{"formula": "Zn0.75Mg0.25Te–InAs heterointerface, strained to InAs (001)", "xc": "ML-HSE06+SOC", "remark": "this method failed a lab check", "conduction band step from the first layer to the second layer [eV]": -1.58}
{"formula": "In0.125Al0.75Ga0.125N/Al0.875Ga0.125N on AlN(0001)", "xc": "ML-HSE06+SOC", "remark": "this method failed a lab check", "conduction band step from the first layer to the second layer [eV]": 0.81}
{"formula": "CdSe/CdTe on CdTe(110)", "xc": "ML-HSE06+SOC", "remark": "this method failed a lab check", "conduction band step from the first layer to the second layer [eV]": 0.85}
{"formula": "In0.9375Al0.0625As–In0.5Al0.5As heterointerface, strained to In0.0625Ga0.9375Sb (110)", "xc": "ML-HSE06+SOC", "remark": "this method failed a lab check", "conduction band step from the first layer to the second layer [eV]": 0.36}
{"formula": "GaAs–In0.1875Ga0.8125P0.5Sb0.5 heterointerface, strained to InP (001)", "xc": "ML-HSE06+SOC", "remark": "this method failed a lab check", "conduction band step from the first layer to the second layer [eV]": 0.42}
{"formula": "Si0.0625Ge0.84375Sn0.09375/MgS0.9375Se0.0625 on InP(110)", "xc": "ML-HSE06+SOC", "remark": "this method failed a lab check", "conduction band step from the first layer to the second layer [eV]": 0.84}
{"formula": "Si0.03125Ge0.96875–AlP0.5625Sb0.4375 heterointerface, strained to InP (110)", "xc": "ML-HSE06+SOC", "remark": "this method failed a lab check", "conduction band step from the first layer to the second layer [eV]": 0.51}
{"formula": "Al0.6875Ga0.3125N/In0.25Al0.3125Ga0.4375N on Al0.1875Ga0.8125N(10−10)", "xc": "ML-HSE06+SOC", "remark": "this method failed a lab check", "conduction band step from the first layer to the second layer [eV]": -1.03}
{"formula": "GaAs/In0.5Al0.5As on In0.3Ga0.7As(110)", "xc": "ML-HSE06+SOC", "remark": "this method failed a lab check", "conduction band step from the first layer to the second layer [eV]": 0.38}
{"formula": "Si0.125Ge0.875–Si0.15625Ge0.84375 heterointerface, strained to Si0.9375Sn0.0625 (001)", "xc": "ML-HSE06+SOC", "remark": "this method failed a lab check", "conduction band step from the first layer to the second layer [eV]": -0.02}
{"formula": "CdS0.75Te0.25/AlP0.25Sb0.75 on InP(001)", "xc": "ML-HSE06+SOC", "remark": "this method failed a lab check", "conduction band step from the first layer to the second layer [eV]": 0.89}
{"formula": "Al0.5Ga0.5As0.4375Sb0.5625–AlSb heterointerface, strained to Ge (110)", "xc": "ML-HSE06+SOC", "remark": "this method failed a lab check", "conduction band step from the first layer to the second layer [eV]": -0.27}